Surrogate-model predictions for known or invented materials (not first-principles results)

Crystal  Symmetry  Case  Theory  Remark  Result
ML GeSe/TiC(100)  -  -  ML-r2SCAN+rVV10  -  unrelaxed work of separation 0.90 J/m²
amorphous As38Sb5Se57  -  -  an ML model of a learned potential  -  density 4.36 g/cm³
Sr3V2O8(0001) grown on c-BN(110)  -  -  ML-r2SCAN+rVV10  this method failed a lab check  work of separation 0.59 J/m²
a-Co–Fe–B (48 at.% Co, 27 at.% Fe and 25 at.% B)  -  -  ML-DFT-r2SCAN  a learned potential made the glass  formation energy -0.01 eV/atom
orthorhombic TaPdScO4  Imma  -  ML-DFT-r2SCAN  -  electron effective mass 0.83 m_e
Ni2Sn7O16  R-3  Ni vacancy, in the growth that favours it most  ML-r2SCAN with HSE06 band edges  further charges may be stable  formation energy with Fermi level in mid gap 3.69 eV
(1 0 2) tetragonal Li2MgS2 surface  P42/nmc  -  ML-DFT-r2SCAN  -  ionization potential 5.50 eV
K0.5Na0.5TaO3/LaGaO3 interface on SrHf0.5Zr0.5O3(001)  -  -  an ML model of a dielectric-dependent hybrid + SOC  this method failed a lab check  electron barrier from the first layer into the second 1.50 eV
(1 1 0) orthorhombic Sc3PbS surface  Cmcm  -  ML-r2SCAN+D4  -  work function 3.29 eV
orthorhombic Ni(IO3)2·2H2O  Pbca  -  ML-DFT-HSE06  -  estimated band gap 4.30 eV
rhombohedral Bi6GaO12  R-3  -  ML-DFT-HSE06  -  formation energy -1.02 eV/atom
triclinic Sr4Sn4Se7S  P-1  copper atom occupying a tin lattice site, in the growth that favours it most  ML-r2SCAN+rVV10 with HSE06 band edges  further charges may be stable  formation energy with Fermi level in mid gap 0.32 eV
tetragonal ordered Zr0.5Hf0.5O2  I41/a  neutral hafnium-site vacancy, Hf-rich  ML-DFT-r2SCAN  -  formation energy 15.56 eV
Al2TiBr8  Pnnm  -  ML-DFT-HSE06  -  electronic permittivity 3.07
Ca3ScPS3  P4/mmm  -  ML-DFT-r2SCAN  -  estimated band gap 0.30 eV
(1 0 3) triclinic Ta4Rh5Ir surface  P-1  -  ML-DFT-r2SCAN  -  work function 4.67 eV